According to ML-r²SCAN and r²SCAN+rVV10, Hf2Se3S3 (Pm, no. 6) has an electronic permittivity of 7.83.
At the ML-DFT-PBEsol level, BaFe2GeP2Pd12 (Cm) shows a resistivity at 300 K of 48 μΩ cm.